formula  method  interfacial energy [J m⁻²]
CdTe (110) with a WRh3 overlayer  ML-DFT (r2SCAN)  1.17
ZnTe (110) with a RuB2 overlayer  ML-DFT (r2SCAN)  1.55
In2AsP (110) with a Pd3B overlayer  ML-DFT (r2SCAN)  0.22
Ge (100) with a La2Sb overlayer  ML-DFT (r2SCAN)  -0.84
F-terminated diamond (100) with a TiAl3 overlayer  ML-DFT (r2SCAN)  -2.35
6H-SiC (000-1) with a PtSn2 overlayer  ML-DFT (r2SCAN)  1.45
AlN (0001) with a NiGe overlayer  ML-DFT (r2SCAN)  2.17
AlSb (001) with a LaIr5 overlayer  ML-DFT (r2SCAN)  -0.70
Ga2AsSb (110) with a PdGe overlayer  ML-DFT (r2SCAN)  0.55
InAlAs2 (001) with a Zr3Ga2 overlayer  ML-DFT (r2SCAN)  -0.28
BP (110) with a ZrCr2 overlayer  ML-DFT (r2SCAN)  0.46
Si (111) with a ScGa overlayer  ML-DFT (r2SCAN)  0.19
H-terminated diamond (110) with a HfNi2Si2 overlayer  ML-DFT (r2SCAN)  1.05
AlGaSb2 (001) with a Ba overlayer  ML-DFT (r2SCAN)  -2.48
Si (110) with a Ni2B overlayer, with interfacial Ca  ML-DFT (r2SCAN)  0.20
InAs (100) with a CrB overlayer  ML-DFT (r2SCAN)  2.07